ML estimates for known or invented materials:

compound & theory & remark & Φ$_m$,eff [eV] \\
\hline
largely disordered Sc$_3$Ni electrode on a-SiO$_2$ & ML-DFT (r2SCAN) & a learned potential made the glass; this method failed a lab check & 3.3 \\
crystalline YW electrode on a-Al$_2$O$_3$ & ML-DFT (r2SCAN) & a learned potential made the glass; this method failed a lab check & 3.4 \\
IrMo on amorphous ZrO2 & ML-DFT (r2SCAN) & a learned potential made the glass; this method failed a lab check & 4.3 \\
Pt$_3$La electrode on a-SiO$_2$ & ML-DFT (r2SCAN) & a learned potential made the glass; this method failed a lab check & 3.7 \\
Y electrode on a-ZrO$_2$ & ML-DFT (r2SCAN) & a learned potential made the glass; this method failed a lab check & 3.6 \\
Ti$_3$Rh electrode on a-ZrO$_2$ & ML-DFT (r2SCAN) & a learned potential made the glass; this method failed a lab check & 3.8 \\
crystalline TaZrC$_2$ electrode on a-ZrO$_2$, interfacial oxygen 4.5 nm⁻² & ML-DFT (r2SCAN) & a learned potential made the glass; this method failed a lab check & 3.5 \\
crystalline Ti$_3$ScN$_4$ electrode on a-Al$_2$O$_3$ & ML-DFT (r2SCAN) & a learned potential made the glass; this method failed a lab check & 3.4 \\
crystalline Zn on amorphous Al2O3 & ML-DFT (r2SCAN) & a learned potential made the glass; this method failed a lab check & 4.0 \\
Al$_3$Ti electrode on a-Al$_2$O$_3$, interfacial oxygen 4.5 nm⁻² & ML-DFT (r2SCAN) & a learned potential made the glass; this method failed a lab check & 3.7 \\
TaZr electrode on a-ZrO$_2$, interfacial oxygen 4.5 nm⁻² & ML-DFT (r2SCAN) & a learned potential made the glass; this method failed a lab check & 3.7 \\
crystalline MoZrC2 on amorphous HfO2 & ML-DFT (r2SCAN) & a learned potential made the glass; this method failed a lab check & 4.2 \\
Pd3Y on amorphous HfSiO4 & ML-DFT (r2SCAN) & a learned potential made the glass; this method failed a lab check & 4.3 \\
AlCa electrode on a-HfO$_2$, interfacial oxygen 7 nm⁻² & ML-DFT (r2SCAN) & a learned potential made the glass; this method failed a lab check & 3.3 \\
CrY electrode on a-HfO$_2$ & ML-DFT (r2SCAN) & a learned potential made the glass; this method failed a lab check & 3.3 \\
Lu$_3$Ta electrode on a-SiO$_2$ & ML-DFT (r2SCAN) & a learned potential made the glass; this method failed a lab check & 3.3 \\
crystalline ScZrN$_2$ electrode on a-ZrO$_2$, interfacial oxygen 2 nm⁻² & ML-DFT (r2SCAN) & a learned potential made the glass; this method failed a lab check & 3.8 \\
crystalline Mo3HfC4 on amorphous ZrO2 & ML-DFT (r2SCAN) & a learned potential made the glass; this method failed a lab check & 4.1 \\
crystalline Ta3HfN4 on amorphous HfO2 & ML-DFT (r2SCAN) & a learned potential made the glass; this method failed a lab check & 4.5 \\
crystalline Cu3Ni on amorphous HfSiO4 & ML-DFT (r2SCAN) & a learned potential made the glass; this method failed a lab check & 4.7 \\
NiTa electrode on a-Al$_2$O$_3$ & ML-DFT (r2SCAN) & a learned potential made the glass; this method failed a lab check & 4.0 \\
crystalline Mo3Ti on amorphous Al2O3 with 7 O/nm² between them & ML-DFT (r2SCAN) & a learned potential made the glass; this method failed a lab check & 4.7 \\
crystalline ScVN2 on amorphous HfSiO4 & ML-DFT (r2SCAN) & a learned potential made the glass; this method failed a lab check & 4.0 \\
Hf$_3$Ni electrode on a-HfO$_2$, interfacial oxygen 4.5 nm⁻² & ML-DFT (r2SCAN) & a learned potential made the glass; this method failed a lab check & 3.5 \\
Re$_3$Ir electrode on a-Al$_2$O$_3$ & ML-DFT (r2SCAN) & a learned potential made the glass; this method failed a lab check & 4.5 \\
Ta$_3$Zn electrode on a-SiO$_2$ & ML-DFT (r2SCAN) & a learned potential made the glass; this method failed a lab check & 4.0 \\
CrV electrode on a-ZrO$_2$ & ML-DFT (r2SCAN) & a learned potential made the glass; this method failed a lab check & 4.0 \\
crystalline ScTaN2 on amorphous SiO2 & ML-DFT (r2SCAN) & a learned potential made the glass; this method failed a lab check & 3.8 \\
Os$_3$Nb electrode on a-ZrO$_2$, interfacial oxygen 2 nm⁻² & ML-DFT (r2SCAN) & a learned potential made the glass; this method failed a lab check & 4.4 \\
Mo$_3$Ru electrode on a-HfO$_2$, interfacial oxygen 4.5 nm⁻² & ML-DFT (r2SCAN) & a learned potential made the glass; this method failed a lab check & 4.4 \\
NiSc electrode on a-ZrO$_2$ & ML-DFT (r2SCAN) & a learned potential made the glass; this method failed a lab check & 3.6 \\
InNi3 on amorphous Al2O3 & ML-DFT (r2SCAN) & a learned potential made the glass; this method failed a lab check & 4.2 \\